Output of a DFT surrogate for known or invented materials (not calculations):

Q: What does ML-r2SCAN+rVV10 give for Zr₃AlN(001) on top of Cu₂ZnGeTe₄(001)?
A: The interface dipole is -1.17 eV.